Within ML-r2SCAN, Na3YAs2 (Ibam) is found to have a CBM effective mass of 0.40 m0.

C8H10Cl2MnN4O2 (C2/c) was studied in ML-r²SCAN+rVV10, where its CBM effective mass equals 7.0 m0.